Approximate values from a learned model (not calculations).

Within ML-DFT-r2SCAN, Hf-doped Ta at 600 K is found to have a free energy of segregation to grain boundaries of -0.45 eV.
Within ML-DFT-r2SCAN, Ru3Bi2O9 (P63/m) is found to have a mean linear thermal expansion at 300 K of 5.5 ppm/K.